Estimated by a model fitted to DFT

At the ML-HSE06 level, a Na–Lu defect pair (Na_i–Lu_Hf) in monoclinic HfO2 (remark: shallow levels aren't counted) shows a (0/-1) level relative to the valence band maximum of 5.65 eV.
At the estimated r²SCAN level, interstitial Au diffusion in SiC (F-43m) (3C, q = -1) shows a migration barrier of 1.88 eV.
At the ML-HSE06 level, a H–Sn defect pair (H_i–Sn_Al) in sapphire (Al2O3) shows an E_b (Fermi level in the middle of the gap, positive = bound) of -0.33 eV.
At the surrogate HSE06 level, a Fe–As defect pair (Fe_i–As_Si) in c-Si shows an E_b ((As_Si-Fe_i)^{0} formed from As_Si^{+1} + Fe_i^{0} + e⁻, positive = bound) of 0.09 eV.
At the ML-HSE06 level, a Cl–Se defect pair (Cl_i–Se_P) in zinc-blende GaP shows an E_b (neutral pair from neutral constituents, positive = bound) of 1.67 eV.
According to ML-estimated HSE06, an Al–B defect pair (Al_i–B_Al) in wurtzite AlN has an E_b ((B_Al-Al_i)^{+2} formed from B_Al^{0} + Al_i^{+2}, positive = bound) of 2.25 eV.
At the ML-estimated HSE06 level, a Cl–Zr defect pair (Cl_i–Zr_Ga) in wurtzite GaN shows an E_b ((Zr_Ga-Cl_i)^{+2} formed from Zr_Ga^{+1} + Cl_i^{+1}, positive = bound) of -0.09 eV.
At the ML-estimated HSE06 level, a vacancy of In next to interstitial Mn in zinc-blende InP (F-43m) shows an E_b ((v_In-Mn_i)^{+1} formed from v_In^{0} + Mn_i^{+1}, positive = bound) of 2.01 eV.